Task: estimate the ML-DFT-r2SCAN result for SrMgGa2Al (I-4m2).
Answer: second-order elastic constant C33 113 GPa

Task: estimate the ML-DFT-r2SCAN result for La₃CrPt₁₂ (P4/mmm, tetragonal).
Answer: spin polarization at the Fermi level 20 %

Task: estimate the ML-DFT-r2SCAN result for Ni2BeZn (P4/mmm).
Answer: total magnon bandwidth W_mag 245 meV

Task: estimate the ML-DFT-r2SCAN result for Ti₆CN₃O (P312, trigonal).
Answer: DOS(EF) 0.478 per eV per atom

Task: estimate the ML-DFT-r2SCAN result for the (20-1) surface of Ba2PdF8 (C2/m).
Answer: height of occupied surface states above the valence-band maximum (VBM) 0.372 eV

Task: estimate the ML-DFT-r2SCAN result for Ge₂NbO₂F₅ (P1̄, triclinic).
Answer: band center of the strongest IR absorption 667 cm⁻¹

Task: estimate the ML-DFT-r2SCAN result for Mg6CrGa (C2/m).
Answer: lowest free-carrier plasma energy 3.91 eV

Q: What does ML-r²SCAN+rVV10 give for TiMo₃As₄ (Pm, monoclinic)?
A: The largest atomic magnetic moment is 0.46 μ_B.